Machine-learning estimates, not calculations

compound  symmetry  case  theory  result
InGaZnO4 (indium gallium zinc oxide)  P2/m  Ba on the In site neighboring vanadium in an interstitial position, ordered alloy phase  surrogate hybrid DFT (HSE06)  pairing energy (neutral pair from neutral constituents, positive = bound) 2.83 eV
zinc-blende SiGe  F-43m  tin at a germanium site paired with a carbon atom at an interstitial site, an ordered alloy  ML-HSE06  binding energy of the pair in charge state 0 0.26 eV
bixbyite Y2O3  -  nearest-neighbor pair of a manganese atom at an interstitial site and zinc replacing an yttrium atom  ML-HSE06  binding energy (positive if they attract) (Zn_Y(-1) + Mn_i(-1) → Zn_Y–Mn_i(-2)) 0.79 eV
wurtzite GaN  P63mc  substitutional O on the N site immediately neighbouring one C atom in an interstitial position  ML-estimated HSE06  energy gain upon O_N(+1) + C_i(-1) → O_N–C_i(0) 1.22 eV
4H-SiC  -  P_Si-K_i complex  surrogate HSE06  binding energy of the pair in charge state 0 0.26 eV
wurtzite AlN  P63mc  Cl_N substitutional defect directly beside a single Hf atom replacing Al  ML-predicted HSE06  complex binding energy for total charge +2 0.19 eV
zinc-blende GaP  -  Sr_Ga-Te_P complex  estimated HSE06  association energy for Sr_Ga(-1) + Te_P(+1) → Sr_Ga–Te_P(0) 0.43 eV
monoclinic ZrO2  -  Ge_Zr-P_Zr complex  surrogate HSE06  stabilization energy of the pair in Ge_Zr(0) + P_Zr(+1) → Ge_Zr–P_Zr(+1) 0.65 eV
zinc-blende CdTe  -  Br_Te substitution next to an iron atom occupying a cadmium site  ML-HSE06  binding energy when E_F lies at the valence band's top 0.13 eV
α-quartz SiO2  -  single F atom replacing O with interstitial Be as its nearest neighbour  ML-HSE06  binding energy associated with F_O(+1) + Be_i(+2) → F_O–Be_i(+3) -1.64 eV
zinc-blende GaAs  -  1NN complex of substitutional Se on the As site with an extra Be atom between lattice sites  ML-HSE06  binding energy at E_F = the conduction band's bottom 0.3 eV
h-BN  -  Li_i defect adjacent to substitutional C on the N site  surrogate HSE06  pair binding energy (C_N(0) + Li_i(+1) → C_N–Li_i(+1)) 0.22 eV
sapphire (Al2O3)  -  As on O's site next to Sb on Al's site  surrogate HSE06  energy gain upon As_O(0) + Sb_Al(+2) → As_O–Sb_Al(+2) 0.88 eV
monoclinic HfO2  -  substitutional As on the O site adjacent to a vacant O site  surrogate HSE06  binding energy when E_F lies at mid-gap 1.92 eV
beta-Si3N4  -  Na on the Si site next to a S_N substitution  estimated HSE06  binding energy of the pair in charge state 0 2.22 eV
α-quartz GeO2  -  single Ag atom replacing Ge in the first coordination shell of Ti occupying one Ge site  ML-HSE06  binding energy of the complex formed via Ag_Ge(0) + Ti_Ge(0) → Ag_Ge–Ti_Ge(0) 0.59 eV
silicon  -  Al_Si-Mn_i complex  ML-estimated HSE06  stabilization energy of the pair in Al_Si(-1) + Mn_i(+2) → Al_Si–Mn_i(+1) 1.2 eV
hexagonal La2O3  -  Zr on the La site beside W at a La site  estimated HSE06  reaction energy gain for W_La(+2) + Zr_La(+1) → W_La–Zr_La(+3) 0.21 eV
wurtzite ZnO  -  complex of a Co interstitial and a Li interstitial  ML-HSE06  fixed-charge binding energy (q = +2) -0.4 eV
bixbyite In2O3  -  complex of substitutional N on the O sublattice and Sb substituting for In  ML-predicted HSE06  charge-neutral pair binding energy 2.06 eV
β-Ga2O3  -  complex of Fe on the Ga site and Fe replacing a Ga atom  estimated HSE06  complex binding energy, Fe_Ga(0) + Fe_Ga(+1) → Fe_Ga–Fe_Ga(+1) 0.13 eV
rutile SnO2  -  nearest-neighbor pair of Ta on the Sn site and substitutional Mg on the Sn sublattice  ML-predicted HSE06  complex binding energy for total charge 0 0.94 eV
GaSb-I  -  O_Sb-Cr_i pair  estimated HSE06  binding energy for E_F pinned at mid-gap 0.94 eV
HfZrO4  Pc  first-neighbour pair formed by a vacancy left by a missing O atom and one W atom in place of a host Zr atom, an ordered alloy  ML-HSE06  binding energy for W_Zr(+2) + v_O(+2) → W_Zr–v_O(+4) -0.09 eV
germanium  -  extra C atom between lattice sites in the first coordination shell of one Ge atom in an interstitial position  surrogate HSE06  binding energy, neutral complex from neutral partners 2.13 eV
diamond  -  Zn at a site normally held by C directly beside substitutional S on the C site  estimated HSE06  Fermi-level-dependent binding energy at the valence band's top 1.39 eV
zinc-blende InP  F-43m  Na_In-S_P pair  surrogate HSE06  association energy for Na_In(-1) + S_P(+1) → Na_In–S_P(0) 0.86 eV
wurtzite BeO  P63mc  C on O's site next to a vacancy of Be  ML-HSE06  association energy for C_O(+3) + v_Be(+1) → C_O–v_Be(+4) 5.62 eV
MgO  Fm-3m  Ag on the Mg sublattice and a single F interstitial on neighbouring sites  ML-estimated HSE06  complex binding energy for total charge -2 -0.13 eV
hafnon, HfSiO4  -  complex of Se substituting for O and a Zn atom occupying a Si site  ML-HSE06  binding energy for E_F pinned at mid-gap 0.49 eV